Surrogate-model predictions

At the ML-estimated r²SCAN+rVV10 level, Fm-3m Al(110) on P63/mmc Tl(10-11) shows a work per unit area to separate the interface into two free surfaces of 1.08 J m⁻².
At the ML-estimated r²SCAN+rVV10 level, P63/mmc Co(0001) on R-3m Sb2Te2Se(0001) (remark: this method failed a lab check: work of separation) shows a work per unit area to separate the interface into two free surfaces of 1.08 J m⁻².